Read every value below as a machine-learned estimate of what the stated method would give, not as a calculation or measurement. Some random noise has been added.

Checked the surrogate r2SCAN+rVV10 relaxed interfacial work of separation for the Sn(100)-on-TiSi(210) (FeB structure) interface carrying 4.1 atoms of B per square nanometre (remark: this method has passed no lab check, and failed one on pairs that react) and got 1.6 J/m2.
Turning to an overlayer of Sn(100) on rock salt-type TaN(110) with Cl impurities at 8.6e14 cm⁻² at the buried interface (remark: not checked against measurements), the surrogate r2SCAN relaxed separation work amounts to about 0.5 J/m².
Property: work of adhesion (energy per area to part the interface into relaxed surfaces, leaving the impurity where the energy is lower); system: the Ta(110)/Ti-ended 211 MAX-type Ti2AlN(0001) junction incorporating 5.2 atoms of Al per square nanometre (remark: not checked against measurements); surrogate r2SCAN value: 2.94 J/m².
Note on Ni(001) on polar orthorhombic hafnia-type ZrO2(100) with 1.4e15 atoms/cm² of B where the two meet (remark: this method failed a lab check: a work of adhesion's change between two substrates): film-substrate work of separation (including relaxation, with the impurity remaining on the surface where it is more stable) with surrogate r2SCAN+rVV10 is 1.5 J/m².
The predicted relaxed interfacial work of separation for TiSi-ended Ti5Si3(0001) (Mn5Si3 structure) coated with Cu(111), with C at a dose of 8.4e14 cm^-2 at the boundary (remark: this method has passed no lab check, and failed one on pairs that react), using surrogate r2SCAN+rVV10, is 2.6 J/m2.
For the TiN(001)/fluorite-type NiSi2(110) junction incorporating a sheet density of 6.1e14 H atoms per cm² (remark: not checked against measurements), the relaxed interfacial work of separation at the surrogate r2SCAN level of theory is about 0.25 J/m2.
The surrogate r2SCAN+rVV10 relaxed work of separation for the Cu(001)/TiSi-ended Mn5Si3-type Ti5Si3(10-11) interface with O at a coverage of 0.16 ML (remark: this method has passed no lab check, and failed one on pairs that react) is 2.45 J/m2.
For the relaxed work of adhesion of Ni2Si(210) (Co2Si structure) coated with Sn(100), with B impurities at 1.2e15 cm⁻² at the boundary (remark: not checked against measurements), surrogate r2SCAN yields about 0.8 J/m2.
The surrogate r2SCAN work of separation (relaxed, with the impurity staying on whichever surface gives the lower energy) for an overlayer of Ta(110) on GaN(10-10) (wurtzite structure) with 0.50 ML of O at the buried interface (remark: not checked against measurements) is 1.2 J/m2.
The surrogate r2SCAN+rVV10 data give the relaxed interfacial work of separation for the Au(001)/IrO2(110) (rutile structure) interface with 2.5 atoms of O per square nanometre (remark: this method has passed no lab check, and failed one on pairs that react) as 1.5 J/m².
In the case of Be(0001)/MgF2(101) (rutile structure) with 10.8 Zr atoms per square nanometre between film and substrate (remark: not checked against measurements), the work of separation after relaxation from surrogate r2SCAN is about 1.0 J/m².
